Machine-learning estimates, not calculations

## monoclinic HfO2 in P21/c, Al on Hf's site next to interstitial Co
ML-estimated hybrid DFT (HSE06) results
binding energy (positive if they attract) (Al_Hf(-1) + Co_i(+3) → Al_Hf–Co_i(+2)): 1.85 eV